Surrogate-model predictions

[ML-r2SCAN+rVV10] cubic YH2(110)/trigonal La2O2S(0001) interface (remark: this method failed a lab check: work of separation): W_sep = 1.43 J m⁻²
[ML-r2SCAN+rVV10] orthorhombic Cr3C2(100)/CuAu-type NbIr(110) interface: W_sep = 5.52 J m⁻²
[ML-r2SCAN+rVV10] rutile-type IrO2(100)/hexagonal Re(10-10) interface: W_sep = 4.52 J m⁻²
[ML-r2SCAN+rVV10] Cmce Ga(111) on P63/mmc Zr(10-11): W_sep = 3.16 J m⁻²
[ML-r2SCAN+rVV10] orthorhombic perovskite LaCrO3(001)/rhombohedral ZnSnO3(11-20) interface: W_sep = 3 J m⁻²
[ML-r2SCAN+rVV10] cubic ScB12(110)/α-Tl(0001) interface: W_sep = 1.55 J m⁻²
[ML-r2SCAN+rVV10] cubic GaSb(110)/monoclinic PbTi3O7(100) interface: W_sep = 0.4 J m⁻²
[ML-r2SCAN+rVV10] B2 ThTe(111)/cubic LaTe(100) interface: W_sep = 1.23 J m⁻²
[ML-r2SCAN+rVV10] hexagonal Tb(10-10)/cubic SrS(100) interface (remark: this method failed a lab check: work of separation): W_sep = 0.69 J m⁻²
[ML-r2SCAN+rVV10] monoclinic CuAl(11-2)/rhombohedral Ca2AsI(10-14) interface (remark: this method failed a lab check: work of separation): W_sep = 0.99 J m⁻²
[ML-r2SCAN+rVV10] antifluorite K2Te(110)/cubic PbF2(110) interface: W_sep = 0.63 J m⁻²
[ML-r2SCAN+rVV10] rhombohedral KTbS2(10-14)/orthorhombic LaScO3(001) interface: W_sep = 0.86 J m⁻²
[ML-r2SCAN+rVV10] Ni(001)/orthorhombic perovskite-type YAlO3(010) (remark: this method failed a lab check: a work of adhesion's change between two substrates): W_sep = 2.31 J m⁻²
[ML-r2SCAN+rVV10] tetragonal Ti3Ge(101)/orthorhombic CuTe(001) interface: W_sep = 1.85 J m⁻²
[ML-r2SCAN+rVV10] Fm-3m TaC(100) on Fm-3m NaI(100) (remark: this method failed a lab check: work of separation): W_sep = 0.45 J m⁻²
[ML-r2SCAN+rVV10] tetragonal YB4(100)/tetragonal BaMoO4(112) interface (remark: this method failed a lab check: work of separation): W_sep = 1.21 J m⁻²
[ML-r2SCAN+rVV10] cubic FeCo(110)/cubic CaS(100) interface (remark: this method failed a lab check: work of separation): W_sep = 1.08 J m⁻²
[ML-r2SCAN+rVV10] cubic Nb3Al2C(100)/rhombohedral Ge4As2Te7(0001) interface (remark: this method failed a lab check: work of separation): W_sep = 1.67 J m⁻²
[ML-r2SCAN+rVV10] hexagonal NbN(10-11)/rhombohedral PdCoO2(01-12) interface: W_sep = 3.52 J m⁻²
[ML-r2SCAN+rVV10] cubic Fe4N(100)/tetragonal CuInS2(110) interface (remark: this method failed a lab check: work of separation): W_sep = 2.37 J m⁻²
[ML-r2SCAN+rVV10] Ir(001)/SiO2(001) (α-cristobalite type) (remark: this method failed a lab check: a work of adhesion's change between two substrates): W_sep = 2.14 J m⁻²
[ML-r2SCAN+rVV10] body-centered cubic Mo(110)/trigonal MgBr2(0001) interface (remark: this method failed a lab check: work of separation): W_sep = 0.34 J m⁻²
[ML-r2SCAN+rVV10] I-4 ZnAl2Se4(100) on F-43m ZnS(110): W_sep = 0.19 J m⁻²
[ML-r2SCAN+rVV10] orthorhombic Zr2Se(010)/rhombohedral RbSmS2(0001) interface (remark: this method failed a lab check: work of separation): W_sep = 0.3 J m⁻²
[ML-r2SCAN+rVV10] NaCl-type HgPo(100)/rhombohedral As(0001) interface: W_sep = 0.49 J m⁻²
[ML-r2SCAN+rVV10] orthorhombic K2SO4(001)/cubic CaS(100) interface: W_sep = 0.33 J m⁻²
[ML-r2SCAN+rVV10] monoclinic MoO2(100)/CaCu5-type YCo5(10-10) interface: W_sep = 2.22 J m⁻²
[ML-r2SCAN+rVV10] trigonal Ho2O2Se(0001)/tetragonal BaTiO3(100) interface: W_sep = 1.61 J m⁻²
[ML-r2SCAN+rVV10] tetragonal Pt2Si(112)/cubic BaZrO3(100) interface (remark: this method failed a lab check: work of separation): W_sep = 1.28 J m⁻²
[ML-r2SCAN+rVV10] β-Ta2N(10-10)/orthorhombic TiGe2(111) interface: W_sep = 3.12 J m⁻²
[ML-r2SCAN+rVV10] W(110)/ζ-Fe2N-type W2C(111) (remark: this method has passed no lab check, and failed one on pairs that react): W_sep = 4.83 J m⁻²
[ML-r2SCAN+rVV10] Ru(0001)/olivine-type BeAl2O4(101) (remark: this method failed a lab check: a work of adhesion's change between two substrates): W_sep = 1.48 J m⁻²